# A fitted model's guesses for materials that may not exist (not first-principles results)

formula & symmetry & case & functional & remark & acceptor ionization energy (0/-) [eV] \\
\hline
InP (indium(III) phosphide) & P6$_3$mc & phosphorus interstitial ($\mathrm{P_{i}}$) & ML-r2SCAN+rVV10 with HSE06 band edges & further charges may be stable & 1.13 \\
Cd2BeTe3 & Cmc21 & interstitial Be & ML-r2SCAN+rVV10 with HSE06 band edges & further charges may be stable & 1.92 \\
Al$_2$GeSe & I$\bar{4}$2d & selenium-site iodine ($\mathrm{I_{Se}}$) & ML-HSE06 hybrid DFT & further charges may be stable & 1.78 \\
Sr2Bi2O5 & P21/m & F on O's site & ML-HSE06 hybrid DFT & further charges may be stable & 2.91 \\